Output of a DFT surrogate (not calculations)

According to ML-DFT-r2SCAN, Sr<sub>7</sub>MgIr<sub>2</sub>O<sub>12</sub> (#155) has an estimated gap slope with log volume of 0.86 eV.